Estimated by a model fitted to DFT

- iridium(001) on a rock salt-structured vanadium nitride (001) substrate: estimated r²SCAN+rVV10 (remark: this method has passed no lab check, and failed one on pairs that react) W_sep 3.21 J/m²